AsYSe<sub>3</sub> (P2<sub>1</sub>/c, #14) by ML-HSE06+D3 → estimated band-gap energy 1.75 eV
P<sub>4</sub>Se<sub>10</sub> (P-1, #2) by ML-HSE06 hybrid DFT → estimated band-gap energy 2.22 eV
CsBaIn3O6 (C2/m) by ML-HSE06 hybrid DFT → estimated band-gap energy 3.26 eV
Th<sub>5</sub>PdSiAs<sub>3</sub> (Imm2, #44) by ML-HSE06 hybrid DFT → estimated band-gap energy 0.00 eV
CaSrO<sub>2</sub> (Fd-3m, #227) by an ML model of an optimally tuned hybrid with spin-orbit coupling → estimated band-gap energy 6.17 eV
Ag8Si7TiO16 (R-3m) by ML-HSE06 hybrid DFT → estimated band-gap energy 0.04 eV
CaSiC<sub>2</sub>N<sub>4</sub> (I-4, #82) by ML-HSE06 hybrid DFT → estimated band-gap energy 4.62 eV
Li<sub>4</sub>OBr<sub>2</sub> (I4/mmm, #139) by ML-HSE06 hybrid DFT → estimated band-gap energy 5.83 eV
CaPd<sub>6</sub>Cu (I4<sub>1</sub>/amd, #141) by ML-HSE06 hybrid DFT → estimated band-gap energy 0.00 eV
La<sub>2</sub>Si<sub>3</sub>O<sub>9</sub> (P6<sub>3</sub>/m, #176) by ML-GW (G₀W₀@r2SCAN) → estimated band-gap energy 7.71 eV
Rb<sub>2</sub>UPuSe<sub>4</sub> (P2/m, #10) by ML-HSE06 hybrid DFT → estimated band-gap energy 0.64 eV
BaLa<sub>2</sub>Cr<sub>2</sub>MoO<sub>9</sub> (P-1, #2) by ML-HSE06 hybrid DFT → estimated band-gap energy 1.50 eV
Er(SeO<sub>3</sub>)F (P2<sub>1</sub>/c, #14) by ML-HSE06 hybrid DFT (remark: 4f levels left out) → estimated band-gap energy 5.90 eV
YMgCrS<sub>4</sub> (Imma, #74) by ML-HSE06+D3 → estimated band-gap energy 2.48 eV
Cs<sub>2</sub>KCa<sub>2</sub>Cl<sub>7</sub> (I4/mmm, #139) by ML-HSE06 hybrid DFT → estimated band-gap energy 6.47 eV
Cu<sub>5</sub>As<sub>5</sub>P<sub>4</sub>Au<sub>6</sub>S<sub>20</sub> (P4mm, #99) by ML-HSE06 hybrid DFT → estimated band-gap energy 1.86 eV
Ga2GeAl2O8 (P-1) by ML-HSE06 hybrid DFT → estimated band-gap energy 4.96 eV
Ba<sub>2</sub>Sr<sub>3</sub>Ca<sub>4</sub>La<sub>3</sub> (P-42m, #111) by ML-HSE06 hybrid DFT → estimated band-gap energy 0.00 eV
Ba<sub>28</sub>Ag<sub>2</sub>HgAs<sub>7</sub>I<sub>37</sub> (P2/m, #10) by ML-G0W0 with spin-orbit coupling → estimated band-gap energy 2.23 eV
Ca<sub>7</sub>TlVBr<sub>6</sub>O<sub>8</sub> (Cmc2<sub>1</sub>, #36) by ML-HSE06 hybrid DFT → estimated band-gap energy 3.26 eV
La(HSO<sub>4</sub>)<sub>3</sub> (P6<sub>3</sub>, #173) by ML-HSE06 hybrid DFT → estimated band-gap energy 7.54 eV
Ba<sub>3</sub>RaNb<sub>2</sub>O<sub>9</sub> (P6<sub>3</sub>/m, #176) by an ML model of an optimally tuned hybrid with spin-orbit coupling → estimated band-gap energy 5.93 eV
PbPr2Si2S8 (Cc) by ML-HSE06 hybrid DFT (remark: 4f levels left out) → estimated band-gap energy 3.26 eV
IrTa(AsO4)3 (P1) by ML-HSE06 hybrid DFT → estimated band-gap energy 1.92 eV
RbZnBiCl<sub>6</sub> (P-31c, #163) by ML-HSE06 hybrid DFT → estimated band-gap energy 5.03 eV
Y<sub>5</sub>Ir<sub>4</sub>Pt<sub>6</sub>Au<sub>5</sub> (F-43m, #216) by ML-HSE06 hybrid DFT → estimated band-gap energy 0.00 eV
Ge3Se4 (Pm-3n) by ML-HSE06 hybrid DFT → estimated band-gap energy 0.00 eV
NiTi6Sb14 (R-3) by ML-HSE06+D3 → estimated band-gap energy 0.00 eV
NbSi<sub>15</sub>(ThN<sub>2</sub>)<sub>8</sub>N<sub>16</sub> (P1, #1) by ML-HSE06 hybrid DFT → estimated band-gap energy 1.82 eV
Ti<sub>3</sub>PdZn<sub>4</sub> (P4/mmm, #123) by ML-HSE06 hybrid DFT → estimated band-gap energy 0.00 eV
K<sub>2</sub>GePt<sub>2</sub>Pb<sub>2</sub>Se<sub>4</sub> (P2<sub>1</sub>/m, #11) by ML-HSE06 hybrid DFT → estimated band-gap energy 0.45 eV
BaSrWO<sub>5</sub> (Pnma, #62) by ML-HSE06 hybrid DFT → estimated band-gap energy 4.20 eV